Machine-learning estimates, not calculations

| crystal | theory | remark | ideal work of separation [J m⁻²] |
|---|---|---|---|
| Sn (101) deposited on Pd2B (101) | ML-r2SCAN+rVV10 | - | 2.2 |
| Ca (111) on a Sr-terminated SrZrO3 (010) (orthorhombic perovskite type) substrate | ML-r2SCAN+rVV10 | this method failed a lab check: a work of adhesion's change between two substrates | 0.8 |
| SrSn (010) deposited on NbSe3 (001) | ML-r2SCAN+rVV10 | - | 1.1 |
| P21/c Pd7Se2(001) on Fm-3m MnSe(100) | ML-r2SCAN+rVV10 | this method failed a lab check: work of separation | 1.5 |
| Sc(0001) on MoSi-ended Mo3Si(001) (A15 structure) | ML-r2SCAN+rVV10 | this method has passed no lab check, and failed one on pairs that react | 3.6 |
| Imm2 SrSi6N8(010) on Fm-3m Li3Sb(111) | ML-r2SCAN+rVV10 | - | 1.2 |
| B6O (01-12) deposited on TlF (100) | ML-r2SCAN+rVV10 | - | 1 |
| Na2HgO2 (001) deposited on Sr2Si (100) | ML-r2SCAN+rVV10 | - | 0.8 |
| BaO2H2 (001) deposited on CuPN2 (100) | ML-r2SCAN+rVV10 | - | 1.2 |
| I4/mmm NbPd3(112) on P-3m1 Ti2O(01-11) | ML-r2SCAN+rVV10 | - | 3.6 |
| Ta2C (01-11) deposited on YSb (100) | ML-r2SCAN+rVV10 | - | 1.9 |
| Mg (10-11) deposited on MnSb (10-10) | ML-r2SCAN+rVV10 | - | 1.5 |
| ZrB2 (0001) deposited on Rb2Se (111) | ML-r2SCAN+rVV10 | this method failed a lab check: work of separation | 0.4 |
| In(101) on WSi2(110) (molybdenum disilicide structure) | ML-r2SCAN+rVV10 | this method has passed no lab check, and failed one on pairs that react | 1.8 |
| R-3m Sr3V2O8(01-12) on Fm-3m CeO2(110) | ML-r2SCAN+rVV10 | - | 1.2 |
| F-43m ZnTe(100) on F-43m CuI(110) | ML-r2SCAN+rVV10 | - | 0.2 |
| AlP (100) deposited on ZnGa2Se4 (100) | ML-r2SCAN+rVV10 | - | 1 |
| MoSi2 (110) deposited on CdO (100) | ML-r2SCAN+rVV10 | this method failed a lab check: work of separation | 1.6 |
| Cmcm V2B3(010) on P42/mnm RuO2(110) | ML-r2SCAN+rVV10 | - | 5.2 |
| TaSe3 (001) deposited on β-MoTe2 (001) | ML-r2SCAN+rVV10 | - | 0.3 |
| TmAu (110) deposited on Fe2B (001) | ML-r2SCAN+rVV10 | - | 3.3 |
| Ta2AlC (0001) deposited on NaErS2 (0001) | ML-r2SCAN+rVV10 | this method failed a lab check: work of separation | 0.7 |
| Pbam Ru5Si3(100) on P63/mmc Ti3AlC2(0001) | ML-r2SCAN+rVV10 | - | 5 |
| InGaAs2 (001) [zincblende (100)] deposited on rhombohedral CuAlO2 (01-12) | ML-r2SCAN+rVV10 | - | 0.8 |